ML estimates for real and hypothetical materials.

We ran ML-r²SCAN+rVV10 on amorphous Si–Al–W–O–N (24.9 at.% Si, 9.5 at.% Al, 5.1 at.% W, 23 at.% O and 37.5 at.% N) (remark: a learned potential made the glass) and found that its elastic modulus (E) is 182 GPa.
We ran ML-r2SCAN meta-GGA on the (001) surface of Mg5Ag4Al [P4/mmm] and found that its specific surface energy is 0.92 J m⁻².